Learned estimates of DFT results (not first-principles results).

ML-r²SCAN+rVV10 with HSE06 band edges run on B32 LiGa(111) on top of orthorhombic SrNb₆O₁₆(010) (remark: this method failed a lab check) finished: Schottky barrier Φn = 0.08 eV